Q: What does ML-r2SCAN+rVV10 give for Cs3Lu2Hf7Te12 (space group C2/m)?
A: The ΔH_f is -1.1 eV atom⁻¹.

Task: estimate the ML-DFT (r2SCAN) result for Dy4Bi2O9 (space group P1) (calculated at 300 K).
Answer: lattice thermal conductivity κ_pure of isotopically pure material 1.8 W m⁻¹ K⁻¹

Task: estimate the ML-r2SCAN+rVV10 result for amorphous Si62Ba26Mg12 oxide (remark: a learned potential made the glass).
Answer: formation energy E_f -3.1 eV atom⁻¹

Q: What does ML-DFT (r2SCAN) give for a-SiO2/TeO_x/a-HfO2 (remark: a learned potential made the glass; this method failed a lab check; the HfO2 is largely crystalline)?
A: The change in threshold voltage is -0.91 V.

Task: estimate the ML-r2SCAN with HSE06 band edges result for the point defect Co_In in KInV2O8 (space group C2/c) (Δμ at the growth limit of lowest defect ΔH_f) (remark: further charges may be stable).
Answer: formation energy with the Fermi level at midgap 0.6 eV

Task: estimate the ML-hybrid DFT (HSE06) result for the point defect In_Cd in MgCd2S3 (space group Imm2) (remark: further charges may be stable).
Answer: (+1/0) thermodynamic transition level above the valence band edge 2.8 eV

Q: What does ML-HSE06 + SOC give for the In0.4375Al0.5625Sb/InP heterojunction (substrate: InP(001)) (remark: this method failed a lab check)?
A: The electron barrier from the first layer into the second layer is -0.5 eV.

Task: estimate the ML model of the study of adsorption in HSE06 (starting from r2SCAN's structures) result for the (0 1 0) facet of cadmium metagermanate (CdGeO3) (space group P-1).
Answer: HSE06 adsorption energy of OH 2.2 eV

Q: What does ML-r2SCAN+rVV10 give for In2S5 (space group I4/m) (remark: without LO-TO splitting)?
A: The highest optical phonon frequency at Γ is 409 cm⁻¹.

Task: estimate the ML-r2SCAN+rVV10 result for ZrSi2O6 (space group C2/c).
Answer: ΔH_f -3.3 eV atom⁻¹

Q: What does ML-r2SCAN+rVV10 give for non-crystalline arsenic-tellurium-selenium (24 at.% As, 64 at.% Te and 12 at.% Se) (remark: a learned potential made the glass)?
A: The density is 5.4 g/cm3.

Task: estimate the ML-DFT (r2SCAN) result for K3NaW2O8 (1 3 0) (space group Cm).
Answer: ionization potential 5.8 eV